Surrogate-model predictions

## AlN, complex formed by a vanadium interstitial defect and Si on the Al site
ML-predicted HSE06 results
remark: shallow levels aren't counted
(0/-) CTL below the CBM: 0.4 eV

## GaN, Fe-Mg pair (Fe$_{\mathrm{i}}$–Mg$_{\mathrm{Ga}}$)
ML-estimated HSE06 results
remark: shallow levels aren't counted
(2+/+) CTL below the CBM: 2.44 eV

## 4H-SiC, Zn-O pair (Zn$_{\mathrm{Si}}$–O$_{\mathrm{C}}$)
estimated HSE06 results
remark: shallow levels aren't counted
(+/0) CTL below the CBM: 3.1 eV

## baddeleyite (ZrO$_2$), Cr-Y pair (Cr$_{\mathrm{i}}$–Y$_{\mathrm{Zr}}$)
ML-predicted HSE06 results
remark: shallow levels aren't counted
(-/2-) CTL below the CBM: 0.24 eV

## zinc blende Si$_{0.5}$Ge$_{0.5}$, vacancy-In pair (V$_{\mathrm{Ge}}$–In$_{\mathrm{Si}}$), ordered alloy
ML-predicted HSE06 results
remark: shallow levels aren't counted
(0/-) CTL below the CBM: 0.99 eV

## h-BN in P63/mmc, Se on N's site next to interstitial N
ML-HSE06 results
remark: shallow levels aren't counted
(+/0) CTL below the CBM: 4.9 eV

## zinc-blende InP in F-43m, Zn on In's site next to interstitial C
ML-estimated HSE06 results
remark: shallow levels aren't counted
(0/-) CTL below the CBM: 0.25 eV

## bixbyite Y$_2$O$_3$, N-Lu pair (N$_{\mathrm{i}}$–Lu$_{\mathrm{Y}}$)
ML-HSE06 results
remark: shallow levels aren't counted
(2+/+) CTL below the CBM: 3.91 eV